NaSr3Bi(PO4)3F (space group P-3), at 300 K
functional: ML-DFT (r2SCAN)
heat capacity weighted anharmonic linewidth percent of frequency: 4.8

Sr2TeMoO6 (space group Fm-3m, No. 225), evaluated at temperature T = 300 K
functional: ML-r2SCAN+U
heat capacity weighted anharmonic linewidth percent of frequency: 5.7

Zn2MgFeMo4O12 (space group P-1, No. 2), evaluated at temperature T = 300 K
functional: ML-r2SCAN+U
heat capacity weighted anharmonic linewidth percent of frequency: 2.0

Bi4MgLa2Te10 (space group Pm, No. 6), evaluated at temperature T = 300 K
functional: ML-r2SCAN+rVV10
heat capacity weighted anharmonic linewidth percent of frequency: 3.3

InZn2BiO6 (space group R3, No. 146), evaluated at temperature T = 300 K
functional: ML-DFT (r2SCAN)
heat capacity weighted anharmonic linewidth percent of frequency: 3.7

AgGaW2O8 (space group I-4), at 300 K
functional: ML-DFT (r2SCAN)
heat capacity weighted anharmonic linewidth percent of frequency: 4.3

GaIn2AlScSbO9 (space group P1, No. 1), evaluated at temperature T = 300 K
functional: ML-DFT (r2SCAN)
heat capacity weighted anharmonic linewidth percent of frequency: 2.7

C12H12O4 (space group P4/nmm, No. 129), evaluated at temperature T = 300 K
functional: ML-DFT (r2SCAN)
heat capacity weighted anharmonic linewidth percent of frequency: 4.2

MoZrSrO6 (space group P312, No. 149), evaluated at temperature T = 300 K
functional: ML-DFT (r2SCAN)
heat capacity weighted anharmonic linewidth percent of frequency: 4.5

MnSb2S4 (space group C2/m, No. 12), evaluated at temperature T = 300 K
functional: ML-r2SCAN+rVV10
heat capacity weighted anharmonic linewidth percent of frequency: 4.5

MgSb2F12 (space group P-1), at 300 K
functional: ML-r2SCAN+U+rVV10
heat capacity weighted anharmonic linewidth percent of frequency: 3.0

ZnW2O7 (space group Pbca), at 300 K
functional: ML-DFT (r2SCAN)
heat capacity weighted anharmonic linewidth percent of frequency: 2.9

BiYO3 (space group R3c), at 300 K
functional: ML-DFT (r2SCAN)
heat capacity weighted anharmonic linewidth percent of frequency: 4.1

MgCN2 (space group P63/mmc), at 300 K
functional: ML-DFT (r2SCAN)
heat capacity weighted anharmonic linewidth percent of frequency: 1.3

TiAl23GdGe5O48 (space group P1, No. 1), evaluated at temperature T = 300 K
functional: ML-DFT (r2SCAN)
heat capacity weighted anharmonic linewidth percent of frequency: 1.1

BaSr2Sb2 (space group P-1), at 300 K
functional: ML-DFT (r2SCAN)
heat capacity weighted anharmonic linewidth percent of frequency: 2.3

Tb3ScS6 (space group Ia-3), at 300 K
functional: ML-r2SCAN+rVV10
heat capacity weighted anharmonic linewidth percent of frequency: 1.6

KTl(SH)2 (space group P2/c), at 300 K
functional: ML-r2SCAN+rVV10
heat capacity weighted anharmonic linewidth percent of frequency: 7.9

Fe3YCa2O8 (space group P4/mmm, No. 123), evaluated at temperature T = 300 K
functional: ML-r2SCAN+U
heat capacity weighted anharmonic linewidth percent of frequency: 3.6

Mg5Ge2O8F2 (space group P21/c), at 300 K
functional: ML-DFT (r2SCAN)
heat capacity weighted anharmonic linewidth percent of frequency: 1.3

UZrSrO6 (space group P-31c, No. 163), evaluated at temperature T = 300 K
functional: ML-DFT (r2SCAN)
heat capacity weighted anharmonic linewidth percent of frequency: 2.5

Ir2S3 (space group Pbcn, No. 60), evaluated at temperature T = 300 K
functional: ML-DFT (r2SCAN)
heat capacity weighted anharmonic linewidth percent of frequency: 0.3

SnMnGeO6 (space group P-31c, No. 163), evaluated at temperature T = 300 K
functional: ML-r2SCAN+U
heat capacity weighted anharmonic linewidth percent of frequency: 0.8

ordered Ba2AlSnAs0.25P0.75 (space group P2_1/m, No. 11), evaluated at temperature T = 300 K
functional: ML-DFT (r2SCAN)
heat capacity weighted anharmonic linewidth percent of frequency: 1.9

CuNa6B4O10 (space group P-1, No. 2), evaluated at temperature T = 300 K
functional: ML-DFT (r2SCAN)
heat capacity weighted anharmonic linewidth percent of frequency: 5.1

PtNiAg2O4 (space group P2/m, No. 10), evaluated at temperature T = 300 K
functional: ML-r2SCAN+U
heat capacity weighted anharmonic linewidth percent of frequency: 1.2

Ga4Be5La6Ge5O30 (space group Pmmm, No. 47), evaluated at temperature T = 300 K
functional: ML-DFT (r2SCAN)
heat capacity weighted anharmonic linewidth percent of frequency: 2.1

Bi4SnSe7 (space group P-3m1), at 300 K
functional: ML-r2SCAN+rVV10
heat capacity weighted anharmonic linewidth percent of frequency: 4.0

GeSeLaN (space group P3m1), at 300 K
functional: ML-r2SCAN+rVV10
heat capacity weighted anharmonic linewidth percent of frequency: 2.1

Al6InGa5P12 (space group P-43m), at 300 K
functional: ML-DFT (r2SCAN)
heat capacity weighted anharmonic linewidth percent of frequency: 0.5

Cd3K3Te2S (space group Cc, No. 9), evaluated at temperature T = 300 K
functional: ML-r2SCAN+rVV10
heat capacity weighted anharmonic linewidth percent of frequency: 4.9

Nb2Sr2O5 (space group P2_1, No. 4), evaluated at temperature T = 300 K
functional: ML-DFT (r2SCAN)
heat capacity weighted anharmonic linewidth percent of frequency: 2.0